* Zn3CdS4 (R3m): ML-r²SCAN ε_elec from r2SCAN 5.4